Surrogate-model predictions

According to surrogate r2SCAN+rVV10, LaInO₃(100) on a MgGeAs₂(110) substrate has a work of separation W_sep of 1.36 J/m².
At the surrogate r2SCAN+rVV10 level, P63/mmc Tc(0001) on R-3c GaF3(01-12) (remark: this method failed a lab check: work of separation) shows a work of separation W_sep of 0.79 J/m².
At the surrogate r2SCAN+rVV10 level, TaN(101̄0) (P6̄2m) on a W₂C(010) substrate shows a work of separation W_sep of 5.08 J/m².
At the surrogate r2SCAN+rVV10 level, ScPt(110) on a NbSi₂(101̄0) substrate shows a work of separation W_sep of 3.16 J/m².